Machine-learning estimates for materials that may not exist

ML-r2SCAN meta-GGA run on amorphous Co61Fe33Al6 (remark: a learned potential made the glass; the modulus is about 15% above a fully relaxed glass's) finished: E-modulus = 159 GPa
ML-r2SCAN+rVV10 run on amorphous Al56C19H19O6 (density 2.380 g/cm³) (remark: a learned potential made the glass) finished: E-modulus = 153 GPa
ML-r2SCAN meta-GGA run on amorphous Mo39B39Ta22 (remark: a learned potential made the glass; the modulus is about 15% above a fully relaxed glass's) finished: E-modulus = 264 GPa
ML-r2SCAN+rVV10 run on amorphous H3N27Si70 (density 2.869 g/cm³) (remark: a learned potential made the glass) finished: E-modulus = 179 GPa